| Compound | Symmetry | Case | Functional | E_surf [J m⁻²] |
|---|---|---|---|---|
| VNb(114) surface | P4/nmm | - | ML-r2SCAN meta-GGA | 2.47 |
| LiAg2AlF6(100) surface | Fm-3m | - | ML-r2SCAN meta-GGA | 0.53 |
| palladous bromide(100) surface | Fd-3m | - | ML-r2SCAN meta-GGA | 0.20 |
| LiGaSn(100) surface | F-43m | - | ML-r2SCAN meta-GGA | 0.81 |
| SrCu2Zn4(301) surface | I4/mmm | - | ML-r2SCAN meta-GGA | 0.94 |
| tungsten hemicarbide(100) surface | P21/m | - | ML-r2SCAN meta-GGA | 2.99 |
| Cs3LaF6 | P21/c | (100) surface | ML-r2SCAN meta-GGA | 0.22 |
| AlNb11N12(01-18) surface | R32 | - | ML-r2SCAN meta-GGA | 2.53 |